{"compound": "monazite-structured LaPO4 (010) covered by Pt (111)", "method": "ML-r2SCAN+rVV10 with HSE06 band edges", "Schottky barrier Φn [eV]": 4.60}
{"compound": "InPt on amorphous HfO2", "method": "ML-r2SCAN meta-GGA", "remark": "a learned potential made the glass; this method failed a lab check", "Φm,eff [eV]": 4.19}
{"compound": "C13H9CdSO4", "space_group": "No. 15", "method": "ML-r2SCAN+rVV10", "estimated bandgap energy [eV]": 2.64}
{"compound": "Zn3Ga4Al3Sn3N13", "space_group": "No. 20", "method": "ML-r2SCAN meta-GGA", "shear modulus of elasticity [GPa]": 95}